Output of a DFT surrogate for real and hypothetical materials (not calculations).

At the ML-r²SCAN level, Fe3As2Zn (P1) shows a K0 of 97 GPa.